Estimated by a model fitted to DFT

orthorhombic YF3(101) deposited on monoclinic Te2O5(100) by ML-predicted r2SCAN+rVV10 => work of separation 0.83 J/m^2
scheelite-type ZrGeO4(001) deposited on tetragonal BaS3(001) by ML-predicted r2SCAN+rVV10 => work of separation 0.52 J/m^2
Im-3m W(110) on Cmce CoGe2(201) by ML-predicted r2SCAN+rVV10 => work of separation 4.17 J/m^2
orthorhombic Ag3Sn(100) deposited on cubic MgPd(110) by ML-predicted r2SCAN+rVV10 => work of separation 2.14 J/m^2
hexagonal WN(0001) deposited on hexagonal ZrNi3(0001) by ML-predicted r2SCAN+rVV10 => work of separation 5.22 J/m^2
Sr(111) deposited on rhombohedral oxyfluoride-type YOF(0001) by ML-predicted r2SCAN+rVV10 (remark: this method failed a lab check: a work of adhesion's change between two substrates) => work of separation 0.53 J/m^2
marcasite-type NiSb2(010) deposited on hexagonal AlN(11-20) by ML-predicted r2SCAN+rVV10 (remark: this method failed a lab check: work of separation) => work of separation 1.12 J/m^2
rutile RuO2(100) deposited on cubic Pd16S7(110) by ML-predicted r2SCAN+rVV10 => work of separation 1.81 J/m^2